Estimates, from a fitted model

Columns: ML-estimated volume per atom [Å³]; ML-estimated highest phonon frequency [cm⁻¹]
K2PdCl5N (Pnma): 25.7 826
NiH4C8BrN2O: 12.81 3442
Y2PrO4Br (P4/mmm): 17.16 588
PrDy2Ga3Au8: 19.22 205
MgPSSe2 (R-3): 22.9 551
K2Sc2HI7O19: 15.88 1058
Li1.9Pr0.1AlAg: 16.81 410
CsInCr4S8: 20.1 407
ErZr8MoC2N2O4: 13.63 684
CaTe2As4: 27.0 262
SrHf(VO4)2: 14.74 960
Ba2Bi3Sr3ClO12: 18.22 743
SrV2GeO8: 13.55 972
Ba2MgAl2O6: 14.06 826
KGePHO4F: 13.53 1811
Li0.94Na0.06MgBP2O11: 12.84 1428